At the ML-r2SCAN level, hexagonal Er3Pd2In3 (No. 189) shows a bulk modulus B_0 of 84 GPa.
At the ML-r2SCAN+U level, monoclinic BeNi7Al16O32 (No. 8) shows a bulk modulus B_0 of 203 GPa.
According to ML-r2SCAN, SmRh3Ge2 (Imma) has a bulk modulus B_0 of 170 GPa.
According to ML-r2SCAN, orthorhombic Zr10Al6Zn7Pd (No. 25) has a bulk modulus B_0 of 116 GPa.
At the ML-r2SCAN level, TbMo6S8 (R-3) shows a bulk modulus B_0 of 97 GPa.
According to ML-r2SCAN, rhombohedral FeNiSi4 (No. 166) has a bulk modulus B_0 of 179 GPa.
According to ML-r2SCAN+rVV10, Ti2Se (P4/nmm) has a bulk modulus B_0 of 69 GPa.
According to ML-r2SCAN, orthorhombic La2MgTlIn2 (No. 69) has a bulk modulus B_0 of 53 GPa.